Estimates, from a fitted model

Columns: ML-estimated bulk modulus [GPa]; ML-estimated Debye characteristic temperature [K]; ML-estimated room-temperature thermal conductivity [W/(m K)]
Nb-Rh-Au compound Nb3Rh0.19Au0.81 210 276 8.4
samarium gadolinium oxide Sm1.5Gd0.5O3 (Ia-3) 130 365 4.50
yttrium cobalt phosphide YCo4P12 150 625 8.8
sodium iridium oxide Na2IrO4 53 331 3.30
As0.8P0.2 36 242 4.69
cobalt molybdenum nitride CoMoN2 (P-6m2) 280 560 33.4
Cs6SeI8 10 96.5 0.467
NaGeO 40 336 3.23
ReCl2O 33 199 3.53
InFeBiTeS3 36 195 0.86
cobalt manganese sulfide Co0.92Mn0.08S0.89 110 410 6.6
Yb-Cu-Ga compound YbCuGa 72 240 23.2
Al4InNaSe8 30 222 1.11
CdO2Sr 110 383 4.08
CaMnSi2Se6 39 222 1.42
Ba2CaZn2(BiO4)2 72 290 1.10
iron sodium nitride Fe2.7Na0.3N1.1 150 419 8.9
Ca5Rh4S3O20 90 434 2.90
osmium arsenide Os15As4 300 315 13.2
scandium zirconium fluoride Sc1.2Zr0.4F2.8 72 418 2.18
MoEr3N2 140 341 11.7
Cu4Pt 170 312 151
W0.92P0.08Se1.96Te0.02 49 218 15.3
CdGaFeTe2S2 41 214 1.61